Neural-network predictions for materials that may not exist

Compound & Method & Remark & Formation energy per atom [eV/atom] \\
\hline
a-Ta₂O₅-GeO₂-B₂O₃-P₂O₅ (molar ratio 32:43.8:14.8:9.4) & ML-r2SCAN+rVV10 & a learned potential made the glass & -2.5 \\
a-C₆N₂₄Si₇₀ (2.723 g/cc) & ML-r2SCAN+rVV10 & a learned potential made the glass & -0.2 \\
a-Si₀.₄₇Sr₀.₂₉B₀.₂₄O₁.₁₈N₀.₂₈ & ML-r2SCAN+rVV10 & a learned potential made the glass & -2.6 \\
a-As₄₄Te₃₆Ge₂₀ & ML-r2SCAN+rVV10 & a learned potential made the glass & 0.1 \\
a-ZrO₂-B₂O₃-TiO₂-GeO₂ (molar ratio 53.5:16.3:25.6:4.7) & ML-r2SCAN+rVV10 & a learned potential made the glass & -3.2 \\
Cu₈₉Hf₁₁ metallic glass & ML-r2SCAN & a learned potential made the glass & 0.0 \\
amorphous Ta63Si37 oxide & ML-r2SCAN+rVV10 & a learned potential made the glass & -3.0 \\
amorphous In70N26Sn4 oxide & ML-r2SCAN+rVV10 & a learned potential made the glass & -1.7 \\